These calculated values have been blurred a little, so none is exact

Task: estimate the approximate HSE06 result for the Sr(Hf)-C(O) associate in ferroelectric orthorhombic hafnium oxide.
Answer: transition level above valence band (+1/0) 3.13 eV

Task: estimate the approximate HSE06 result for Fe(Al) in wurtzite aluminum nitride.
Answer: transition level above valence band (0/-1) 3.07 eV

Task: estimate the approximate HSE06 result for C on Ga's site next to C on Ga's site in wurtzite GaN (P63mc).
Answer: transition level above valence band (+3/+2) -0.17 eV

Task: estimate the approximate HSE06 result for the Zr(Al)-Ti(Al) associate in α-alumina.
Answer: transition level above valence band (+1/0) 4.88 eV

Q: What does approximate HSE06 give for N on As's site next to a vacancy of As in zinc-blende GaAs (F-43m) (remark: N_As–v_As can rearrange into a lower defect)?
A: The transition level above valence band (+1/-1) is 0.69 eV.

Q: What does approximate HSE06 give for the V(Si)-Hf(Si) associate in α-quartz silica (P3_221, No. 154) (remark: a lower state of Hf_Si–v_Si(+1) may be missing; Hf_Si–v_Si can rearrange into a lower defect)?
A: The transition level above valence band (+1/0) is 1.06 eV.

Task: estimate the approximate HSE06 result for a vacancy of O next to a vacancy of O in MgO (Fm-3m).
Answer: transition level above valence band (+2/+1) 2.94 eV

Task: estimate the approximate HSE06 result for Si on Hf's site next to Ti on Hf's site in HfSiO4 (I41/amd).
Answer: transition level above valence band (-2/-3) 6.18 eV

Q: What does approximate HSE06 give for the V(Si)-P(Si) associate in 4H-silicon carbide (remark: P_Si–v_Si can rearrange into a lower defect)?
A: The transition level above valence band (0/-1) is 2.11 eV.

Task: estimate the approximate HSE06 result for V(Zr) in monoclinic ordered Hf0.5Zr0.5O2 (Pc, No. 7) (compositionally ordered alloy) (remark: v_Zr(0) can rearrange into a lower defect; the host may rearrange around v_Zr(0); the host may rearrange around v_Zr(-1); v_Zr can rearrange into a lower defect).
Answer: transition level above valence band (0/-1) 1.74 eV

Q: What does approximate HSE06 give for the N(O)-Ca(Zr) associate in m-zirconia?
A: The transition level above valence band (+3/+2) is 0.78 eV.

Q: What does approximate HSE06 give for Ga on Ge's site next to In on Ge's site in diamond-cubic Ge (Fd-3m)?
A: The transition level above valence band (0/-1) is -0.04 eV.